Estimates, from a fitted model

Columns: ML-estimated temperature of fusion [K]; ML-estimated compression modulus [GPa]; ML-estimated volume per atom [Å³ per atom]; ML-estimated total thermal conductivity [W/(m K)]; ML-estimated Young's modulus [GPa]
KNdO2: 2120 76 17.7 4.0 115
La0.08Nd0.92Cd: 1237 50 28 11 55
Pm2S3: 2032 80 23 2.0 98
Zr2Fe3Li: 1425 120 15.4 11 129
Pr6Mg2Ni3Ru3O20: 1808 150 11.9 2.4 168
Sn7Mn3: 864 60 21 10 92
Ba5Sc2Cd2Te6Se4: 1457 38 32 0.61 53
K2AlTlF6: 956 40 16.2 1.4 51